crystal	symmetry	system	functional	remark	result
O3 W1	Pnma	point defect Re_W	an ML model of the study of a defect (r²SCAN, against HSE06's band edges, with one trapped carrier's self-interaction removed)	further charges may be stable	defect's formation energy in mid-gap, under the growth that favours it -0.37 eV
Hg1 Na2 Si1 Te4	I-42m	point defect Zn_Si, in the growth that favours it most	ML-r²SCAN+rVV10 with HSE06 band edges	further charges may be stable	formation energy with Fermi level in mid gap 1.00 eV
Ca2 O6 V1 Y1	P2_1/c	point defect H_i	an ML model of the study of a defect (r²SCAN, against HSE06's band edges)	further charges may be stable	defect's formation energy in mid-gap, under the growth that favours it -0.48 eV
Al2 Mg1 S4	Pnma	point defect Br_S, in the growth that favours it most	ML-r²SCAN with HSE06 band edges	further charges may be stable	formation energy with Fermi level in mid gap 0.25 eV
MgBeSe2	I-42d	Cu on Be's site, in the growth that favours it most	ML-r²SCAN with HSE06 band edges	further charges may be stable	formation energy with Fermi level in mid gap 0.13 eV
Mo1 O6 Pb3	C2/c	point defect Ti_Mo	an ML model of the study of a defect (r²SCAN, against HSE06's band edges)	further charges may be stable	defect's formation energy in mid-gap, under the growth that favours it 1.36 eV
AgInSeS	Cc	F on Se's site, in the growth that favours it most	ML-r²SCAN+rVV10 with HSE06 band edges	further charges may be stable	formation energy with Fermi level in mid gap 1.10 eV
Cd1 Mg1 Te2	Pmc2_1	point defect V_Cd, in the growth that favours it most	ML-r²SCAN+rVV10 with HSE06 band edges	further charges may be stable	formation energy with Fermi level in mid gap 1.33 eV